Predictions of a model fitted to DFT for materials that may not exist (not first-principles results)

When the yttrium thorium scandium silicide YThScSi$_2$ [P$\bar{3}$] is calculated with ML-r2SCAN, the shear modulus is 53 GPa.